Si (111) contacted by Hf$_5$Si$_3$, with interfacial Ge
functional: ML-r2SCAN
specific interface energy γ$_i$: 0.97 J m-2